Machine-learning estimates, not calculations

Formula; Symmetry; System; Theory; Result
hexagonal GaN; -; Ni–Fe complex (Ni_Ga–Feᵢ); ML-HSE06; binding energy (positive if they attract) (Ni_Ga(0) + Fe_i(+2) → Ni_Ga–Fe_i(+2)) 1.26 eV
4H-SiC; -; N–W complex (NC–WSi); ML-estimated HSE06; binding energy (positive if they attract) (N_C(+1) + W_Si(0) → N_C–W_Si(+1)) 0.64 eV
zinc-blende GaSb; F-43m; As on Ga's site next to Sn on Ga's site; estimated HSE06; binding energy (positive if they attract) (As_Ga(+1) + Sn_Ga(+1) → As_Ga–Sn_Ga(+2)) -0.16 eV
rutile GeO₂; -; Si–W complex (SiGe–WGe); ML-HSE06; binding energy (positive if they attract) (between neutral defects) 0.05 eV
Si2N2O; Cmc21; Nb on Si's site next to interstitial Cu; ML-estimated HSE06; binding energy (positive if they attract) (Nb_Si(+1) + Cu_i(+1) → Nb_Si–Cu_i(+2)) -0.37 eV
zinc blende GaAs; -; Ba–Zn complex (BaGa–ZnGa); ML-estimated HSE06; binding energy (positive if they attract) (Fermi level at mid-gap) -0.16 eV
sapphire (Al₂O₃); -; La–S complex (LaAl–SO); ML-HSE06; binding energy (positive if they attract) (Fermi level at the valence band's top) 0.92 eV
diamond cubic Si; Fd-3m; Bi on Si's site next to interstitial Cr; ML-estimated HSE06; binding energy (positive if they attract) (between neutral defects) 0.26 eV